Estimates, from a fitted model

ML-estimated highest phonon frequency [meV]
Mg2Sn0.5Hf0.5O4: 90.3
ScAsO4: 113
MnBaH9: 250
DyNbSe4: 33.5
V2I7N: 91.1
FeGa3(BO3)4: 166
Lu0.995Er0.005VO4 [I41/amd]: 112
NiBrO2: 85.3